Machine-learning estimates (not simulated directly).

Crystal; Symmetry; Functional; Result
Y2SiO5; C2/c, no. 15; ML-r2SCAN shifted to the HSE06 gap; long-wavelength refractive-index anisotropy 0.0235
GeSrTe3; Cmc21, no. 36; ML-DFT-r2SCAN; predicted minimum direct band gap 0.46 eV
Al10In5Ag3Te24; I-4m2, no. 119; ML-DFT-HSE06; predicted minimum direct band gap 1.40 eV
NaAgTe3MoAt2; Pmmn, no. 59; ML-DFT-r2SCAN; band gap Eg neglecting spin-orbit coupling (r2SCAN) 0.51 eV
Hf3TiNi2; P4mm, no. 99; ML-DFT-r2SCAN; mass density 11.4 g/cm3
ZnInAlTeSe3; P1, no. 1; ML-r2SCAN+rVV10 and r2SCAN; polaronic binding energy of a conduction electron 12 meV
La2Mn7Ir7W3O40; I-4, no. 82; ML-r2SCAN+U; transverse sound velocity 3.08 km/s
KNa2LiH4; Cmcm, no. 63; ML-DFT-r2SCAN; energy offset of the second conduction band from the first 0.24 eV